ML-r²SCAN predicts that NaVO2F2 (space group P21) has a mh* of 4.0 m_0. ML-r²SCAN predicts that C7H6Cl2N2O (space group P2_1/c) has a mh* of 6.8 m_0. ML-r2SCAN+U predicts that KNaV4O9·2H2O (space group C2/c) has a mh* of 17.0 m_0. ML-r²SCAN predicts that CsMgAlF6 (space group Imma) has a mh* of 9.9 m_0.